These calculated values have been blurred a little, so none is exact

litharge-type SnO, Ta_i carrying total charge +2, unpaired electrons: 1 by approximate r2SCAN (remark: r2SCAN's barrier changed by +0.33 eV from the smaller supercell to the larger, so it may not be converged in the cell's size; In r2SCAN a form with the displaced host atom further from the guest, or the host further rearranged, lies up to 0.5 eV below the lowest compact form) -> diffusion barrier (within the (0 0 1) plane) 2.2 eV
HfO2, mobile interstitial Pd, q = +2, polar orthorhombic by approximate r2SCAN -> migration barrier (along [0 0 1]) 2.05 eV
AlAs, K_i with charge +1, zinc-blende by approximate r2SCAN -> migration energy (in all three dimensions) 1.13 eV
GaAs, Te on the As site paired with a As vacancy in charge state -2, zinc-blende by approximate r2SCAN -> kinetic barrier to long-range diffusion (in all three dimensions) 3.53 eV
LaAlO3, +3 state of interstitial Fe atoms, rhombohedral, unpaired electrons: 3 by approximate r2SCAN -> diffusion barrier (along [1 2 -1]) 2.66 eV
BN, F substituting N and migrating via a N vacancy in charge state +3, zinc-blende by approximate r2SCAN (remark: The guest and the vacancy have formal charges of one sign, so they may repel, and be kept together only by the definition) -> energy barrier for diffusion (excluding formation) (in all three dimensions) 6.49 eV
Ge [Fd-3m], He(i) carrying total charge 0, diamond-cubic by approximate r2SCAN -> migration barrier (in all three dimensions) 0.96 eV
HfSiO4, interstitially diffusing S with charge +2, zircon-type by approximate r2SCAN -> diffusion barrier (along [0 0 1]) 1.36 eV
ZrN, Zr-site Sn with an adjacent Zr vacancy, rock-salt by approximate r2SCAN -> hopping barrier for long-range diffusion (in all three dimensions) 3.67 eV
TiO2 [P42/mnm], migration of interstitial F, rutile, charge +1 by approximate r2SCAN (remark: At the highest saddle the closed shell isn't the lowest electronic state) -> migration barrier (along [1 -1 0]) 2.45 eV
HfZrO4, Be_i carrying total charge +2, ordered ferroelectric by approximate r2SCAN -> long-range migration barrier (along [1 0 0]) 1.21 eV
GaN, Be_Ga-V_Ga pair, q = -4, wurtzite by approximate r2SCAN (remark: The guest and the vacancy have formal charges of one sign, so they may repel, and be kept together only by the definition) -> migration barrier (within the (0 0 1) plane) 2.33 eV
AlN [P63mc], migration of interstitial zirconium, wurtzite, charge +2 by approximate r2SCAN -> migration barrier (within the (0 0 1) plane) 2.34 eV
ZnSe [F-43m], 0 state of substitutional S on the Se sublattice diffusing with a Se vacancy, zinc-blende by approximate r2SCAN -> energy barrier for diffusion (excluding formation) (in all three dimensions) 1.99 eV